a-Ta$_{22}$Si$_{6.9}$Sr$_{1.2}$O$_{69.9}$ | an ML model of a learned potential | ρ$_{mass}$: 5.6 g/cm³
a-Al$_{17.8}$Ta$_{10.2}$Mg$_{9.8}$O$_{62.1}$ | an ML model of a learned potential | ρ$_{mass}$: 4.8 g/cm³
amorphous Sb49La26Sc25 oxynitride with 22% N | an ML model of a learned potential | ρ$_{mass}$: 5.2 g/cm³
a-Al$_{17.4}$Si$_{15.6}$Ti$_{3.3}$O$_{63.8}$ | an ML model of a learned potential | ρ$_{mass}$: 2.6 g/cm³
a-TeS (atomic ratio Te:S = 23:77) | an ML model of a learned potential | ρ$_{mass}$: 3.1 g/cm³
amorphous Y49Si30Sc21 oxide | an ML model of a learned potential | ρ$_{mass}$: 4.2 g/cm³
amorphous As86La14 oxynitride with 18% N | an ML model of a learned potential | ρ$_{mass}$: 4.3 g/cm³
amorphous Se94Ru6 oxide | an ML model of a learned potential | ρ$_{mass}$: 3.7 g/cm³
a-GaGeSiAs (atomic ratio Ga:Ge:Si:As = 10:72:7:11) | an ML model of a learned potential | ρ$_{mass}$: 4.8 g/cm³
a-Si$_{23.1}$Sc$_{6.5}$Ti$_{4.8}$O$_{65.6}$ | an ML model of a learned potential | ρ$_{mass}$: 2.5 g/cm³
a-Al$_{18.2}$Si$_{8.8}$Ta$_{8.1}$O$_{65}$ | an ML model of a learned potential | ρ$_{mass}$: 3.9 g/cm³
a-GeAsTeS (atomic ratio Ge:As:Te:S = 12:53:9:26) | an ML model of a learned potential | ρ$_{mass}$: 4.1 g/cm³
amorphous Mg45Sb45Ti10 oxynitride with 35% N | an ML model of a learned potential | ρ$_{mass}$: 4.4 g/cm³
a-SbSe (atomic ratio Sb:Se = 58:42) | an ML model of a learned potential | ρ$_{mass}$: 5.6 g/cm³
a-Si$_{25.8}$Mg$_{14.5}$O$_{47.2}$N$_{12.5}$ | an ML model of a learned potential | ρ$_{mass}$: 2.7 g/cm³
amorphous Ga16Ge10Te74 | an ML model of a learned potential | ρ$_{mass}$: 5.4 g/cm³
amorphous Si85Ta15 oxide | an ML model of a learned potential | ρ$_{mass}$: 2.9 g/cm³
a-Sr$_{19.3}$Ta$_{15.1}$Sc$_{3.4}$O$_{62.2}$ | an ML model of a learned potential | ρ$_{mass}$: 5.6 g/cm³
a-GeSiAsSe (atomic ratio Ge:Si:As:Se = 28:9:18:45) | an ML model of a learned potential | ρ$_{mass}$: 4.3 g/cm³
a-GaGeTe (atomic ratio Ga:Ge:Te = 14:23:63) | an ML model of a learned potential | ρ$_{mass}$: 5.3 g/cm³
a-Si$_{26.4}$Ta$_{7.9}$O$_{51.9}$N$_{13.8}$ | an ML model of a learned potential | ρ$_{mass}$: 3.7 g/cm³
a-Si$_{26.7}$Mg$_{7.2}$Y$_{2.2}$O$_{63.9}$ | an ML model of a learned potential | ρ$_{mass}$: 2.5 g/cm³
amorphous As9Si17Se74 | an ML model of a learned potential | ρ$_{mass}$: 3.6 g/cm³
a-Si$_{25.8}$Y$_{8}$Al$_{1}$O$_{65.2}$ | an ML model of a learned potential | ρ$_{mass}$: 2.9 g/cm³